ML estimates for real and hypothetical materials (not first-principles results):

stannite Cu2CdGeS4(103) contacted by tetragonal TiAlN2(001) [rock salt (100)] was studied in ML-r2SCAN+rVV10 with HSE06 band edges (remark: this method failed a lab check), where its Schottky barrier to the conduction band equals 0.64 eV.
cubic HfO2(110) contacted by tetragonal Ta2B(001) was studied in ML-r2SCAN+rVV10 with HSE06 band edges (remark: this method failed a lab check), where its Schottky barrier to the conduction band equals 1.17 eV.
monoclinic LaVO4(010) contacted by B2 HoRh(110) was studied in ML-r2SCAN+rVV10 with HSE06 band edges (remark: this method failed a lab check; 4f levels left out), where its Schottky barrier to the conduction band equals 0.60 eV.
Within ML-r2SCAN+rVV10 with HSE06 band edges, orthorhombic CaCl2(010) contacted by hexagonal Zr3Al3C5(0001), fit 3 (remark: this method failed a lab check) is found to have a Schottky barrier to the conduction band of 2.18 eV.
Within ML-r2SCAN+rVV10 with HSE06 band edges, tetragonal Ga2AsP(100) [zincblende (110)] contacted by hexagonal PdTe(10-10) (remark: this method failed a lab check) is found to have a Schottky barrier to the conduction band of 1.23 eV.
Within ML-r2SCAN+rVV10 with HSE06 band edges, cubic ScF3(110) contacted by bcc W(110) (remark: this method failed a lab check) is found to have a Schottky barrier to the conduction band of 2.38 eV.
hexagonal BN(0001) contacted by orthorhombic TiGe2(111) was studied in ML-r2SCAN+rVV10 with HSE06 band edges (remark: this method failed a lab check), where its Schottky barrier to the conduction band equals 3.14 eV.
cubic ZnAl2O4(110) contacted by cubic ScS(100) was studied in ML-r2SCAN+rVV10 with HSE06 band edges (remark: this method failed a lab check), where its Schottky barrier to the conduction band equals 1.78 eV.
Within ML-r2SCAN+rVV10 with HSE06 band edges, orthorhombic RuAs2(101) contacted by hexagonal NbN(10-12) (remark: this method failed a lab check) is found to have a Schottky barrier to the conduction band of 0.44 eV.
rhombohedral Te4O9(0001) contacted by tetragonal TiAl3(112) was studied in ML-r2SCAN+rVV10 with HSE06 band edges (remark: this method failed a lab check), where its Schottky barrier to the conduction band equals 0.48 eV.
tetragonal Cu2HgSiTe4(001) contacted by tetragonal CoGa3(001) was studied in ML-r2SCAN+rVV10 with HSE06 band edges (remark: this method failed a lab check), where its Schottky barrier to the conduction band equals 0.22 eV.
P63/mcm Zr5Si3(10-10) on Pmc21 ScAlN2(010) [wurtzite (10-10)] was studied in ML-r2SCAN+rVV10 with HSE06 band edges (remark: this method failed a lab check), where its Schottky barrier to the conduction band equals 1.58 eV.